Estimated by a model fitted to DFT

| Crystal | Theory | Work of separation [J/m^2] |
|---|---|---|
| WC-type ZrTe(101̄0) on tetragonal Ta₂B(001) | estimated r2SCAN+rVV10 | 1.96 |
| cubic BaNbO₃(110) on trigonal Ag₂F(011̄1) | estimated r2SCAN+rVV10 | 2.03 |